According to ML-r²SCAN+rVV10, amorphous Al62Ca27Y11 oxynitride with 39% N (remark: a learned potential made the glass) has a density of 3.27 g/cc. According to ML-r²SCAN+rVV10 with HSE06 band edges, Pm-3m RbMnF3(100) on I4/mmm Sm2O2Te(103) (remark: 4f levels left out) has a valence band step from Sm₂O₂Te to RbMnF₃ of -2.63 eV. According to ML-r2SCAN, crystalline NbVN₂/amorphous ZrO₂, interfacial oxygen 2 nm⁻² (remark: a learned potential made the glass; this method failed a lab check) has an effective metal work function of 4.26 eV. At the ML-r²SCAN+rVV10 level, CsNa₂LiCl₄ (Cmcm, orthorhombic) shows an electron effective mass m* of 0.44 m_0. At the ML-r²SCAN+rVV10 with HSE06 band edges level, the monolayer SnS₂/MoSi₂(110) interface (remark: this method failed a lab check) shows a ΦBn of 0.32 eV. At the ML-r2SCAN level, a (110) slab of NaEuSnGeO₆ (C2/c, monoclinic) shows an IP of 5.80 eV. At the ML model of a dielectric-dependent hybrid with spin–orbit coupling level, the β-Al₀.₇₅In₀.₅Ga₀.₇₅O₃/β-Ga₂O₃ heterojunction, pseudomorphic on β-AlIn₀.₂₅Ga₀.₇₅O₃(001) (remark: this method failed a lab check) shows a valence band step from β-Ga₂O₃ to β-Al₀.₇₅In₀.₅Ga₀.₇₅O₃ of 0.14 eV. At the ML-r2SCAN level, crystalline ZrC on amorphous HfSiO4 (remark: a learned potential made the glass; this method failed a lab check) shows an effective metal work function of 4.57 eV. At the ML-r²SCAN with HSE06's shift level, amorphous Co69Hf24Ta7 oxide (remark: a learned potential made the glass; this method failed a lab check) shows a predicted optical band gap (Tauc) of 4.02 eV. At the ML-r²SCAN with HSE06 band edges level, Si(001) covered by CuAl₂, with segregated C (remark: this method failed a lab check) shows a ΦBn of 0.50 eV. According to ML-r2SCAN, amorphous gallium indium oxide (Ga₀.₆In₀.₄O₁.₅) (remark: a learned potential made the glass) has a zero-frequency dielectric constant of 13.4. At the ML-r2SCAN level, Ti₅Sn (C2/m, monoclinic) shows a compression modulus of 109 GPa. At the ML-HSE06 level, nitrogen on the oxygen site (NO) in PrOF (R3̄m, rhombohedral) (remark: further charges may be stable; 4f levels left out) shows a (0/1-) acceptor level above the valence band of 2.28 eV. According to ML-r2SCAN, Se in Mo at 550 K has a free energy change per solute atom on segregation from the bulk to grain boundaries of -1.49 eV. At the ML-r2SCAN level, the (010) surface of Fe2CaZn3Ga2 (Fmmm) shows a surface energy of 1.19 J/m². At the ML-r2SCAN level, a (101) slab of RhCuAl₄ (P4/mmm, tetragonal) shows an E_vac − EF of 4.30 eV.